Surrogate-model predictions (not simulated directly):

formula & symmetry & theory & ε$_2$^inter(0.5 eV) \\
\hline
Mo2IrB2 & Pnnm & ML-r2SCAN & 104 \\
GdGa2 & I41/amd & ML-r2SCAN & 25.3 \\